ML estimates (not calculations)

According to ML-r²SCAN, Mo8PtTa2 [No. 12] has a shear modulus of 110 GPa.
At the ML-r2SCAN+U and PBEsol+U level, FeLa2S4 [No. 227] shows a static k value of 17.8.
According to ML-r2SCAN+rVV10 with HSE06 band edges, I4/mmm TiAl3(101) on Fm-3m HfO2(110) (remark: this method failed a lab check) has an n-type SBH of 1.01 eV.
According to ML-r²SCAN, the (110) surface of ErFe9Cu4 [I4/mcm] has an E_ads of OH (r2SCAN) of -1.76 eV.
At the ML-r²SCAN level, a-Si20.4La16.1Y2.8O43.7N17 (remark: a learned potential made the glass) shows an estimated bandgap with tail states of 3.31 eV.
At the ML-r2SCAN+rVV10 level, COZr4 [No. 109] shows a shear modulus of 85 GPa.
At the ML-r2SCAN+rVV10 level, LiCl(100) grown on GaP(110) (remark: this method failed a lab check) shows an ideal work of separation of 0.27 J/m².
According to ML-DD-r2SCANH with spin-orbit coupling, Sc6Pd3Se3O19 [P32] has an estimated band gap of 3.38 eV.
According to ML-BEEF-vdW, on RPBE's structures, the (010) surface of B7Co10Hf2Zr3 [No. 63] has an E_ads of OH (BEEF-vdW) of -1.86 eV.
According to ML-r2SCAN with HSE06's shift, amorphous N66Zr22Sc12 oxide (remark: a learned potential made the glass; this method failed a lab check) has an estimated optical band gap E_g from the Tauc plot of 4.43 eV.
At the ML-r2SCAN+rVV10 with HSE06 band edges level, TiAl3(101)/Ba3P2O8(0001), coincidence cell 2 (remark: this method failed a lab check) shows an n-type SBH of 2.29 eV.
According to ML-BEEF-vdW, on RPBE's structures, the (01-11) surface of calcium disilicide [No. 164] has an E_ads of CO (BEEF-vdW) of -0.56 eV.
At the ML-r2SCAN+U and HSE06 level, As2Ca4Cr3O13 [No. 57] shows a static k value of 12.5.
According to an ML model of a dielectric-dependent hybrid with spin–orbit coupling, the junction between Ag0.5K0.5NbO3 and KNbO3 (substrate: K0.5Ag0.5NbO3(001)) (remark: this method failed a lab check) has a hole barrier from K0.5Ag0.5NbO3 into KNbO3 of 0.29 eV.
According to ML-r2SCAN+rVV10, Al(001) on W5Si3(101) (W5Si3 structure) (remark: this method failed a lab check) has an ideal work of separation of 3.23 J/m².
At the ML-r2SCAN+rVV10 with HSE06 band edges level, interstitial H (H_i) in BaCuSe3Y [No. 63] (in the growth regime where the defect forms most readily) (remark: further charges may be stable) shows a formation energy ΔE_f with the Fermi level at the center of the bandgap of 1.90 eV.
At the ML-r²SCAN level, N/H site exchange in Si3H11CSNO2 [No. 31] (charge: 0) shows a formation energy of a close antisite pair of 0.30 eV.
At the ML-r2SCAN+rVV10 with HSE06 band edges level, interstitial H (H_i) in Cd4STe3 [No. 115] (remark: further charges may be stable) shows a charge-state transition level (0/+1) referenced to the VBM of 1.34 eV.
According to ML-r2SCAN with HSE06 band edges, an O atom occupying a P lattice site (O_P) in AsBe2Ge2P3 [No. 5] (remark: further charges may be stable) has a charge-state transition level (-1/0) referenced to the VBM of 0.82 eV.
At the ML-r2SCAN+rVV10 with HSE06 band edges level, Nb2Se3(10-1)/AlP(110) (remark: this method failed a lab check) shows an n-type SBH of 0.88 eV.
At the ML-PBEsol level, C4Nb2TaTi [No. 166] shows a ρ(300 K) of 19.5 μΩ-cm.
At the ML-r²SCAN level, the (20-21) surface of K4BN2Cl [P63/mmc] shows an ionization energy of 1.93 eV.
At the ML model of the study of adsorption in HSE06+D4 (starting from r2SCAN's structures) level, the (111) surface of RuTi [No. 221] shows a ΔE_ads(CO) at the HSE06-D4 level of -2.69 eV.
At the ML-r2SCAN+rVV10 level, a-(Sc0.96La0.04)2O3 (remark: a learned potential made the glass) shows a formation energy per atom of -3.77 eV/atom.